Machine-learning estimates, not calculations

alpha-SnO, Ga substituting for Sn and Ba occupying one Sn site side by side / ML-predicted HSE06 (remark: shallow levels aren't counted) / transition level above valence band (+1/-1) 0.21 eV
4H-carborundum in P63mc, complex of a vanadium atom occupying a silicon lattice site and iron in an interstitial position / estimated DFT-HSE06 (remark: shallow levels aren't counted) / (+2/+1) double donor level above the valence band 0.45 eV
InGaZnO$_4$ in P2/m, #10, interstitial vanadium diffusion, ordered crystalline, net charge +5 / ML-r2SCAN / migration barrier 1.68 eV
β-Si3N4, substitutional phosphorus on the nitrogen sublattice beside substitutional magnesium on the silicon sublattice / ML-estimated HSE06 (remark: shallow levels aren't counted) / +3/+2 ionization level above the VBM 0.94 eV
GaSb in F-43m, C_Ga-V_Ga pair carrying total charge +2, zinc-blende / estimated HSE06 / migration barrier 2.41 eV
wurtzite ZnO, Ge substituting for Zn beside C replacing an O atom / estimated HSE06 / energy released by the reaction C_O(0) + Ge_Zn(+2) → C_O–Ge_Zn(+2) 0.78 eV
zinc-blende InP in F-43m, vacancy of In next to interstitial C / ML-HSE06 / binding energy with the Fermi level at the conduction band's bottom 1.99 eV
hexagonal BN, complex of Zn substituting for B and a Be atom at an interstitial site / ML-estimated HSE06 (remark: shallow levels aren't counted) / thermodynamic +1/-1 level above the valence band 4.57 eV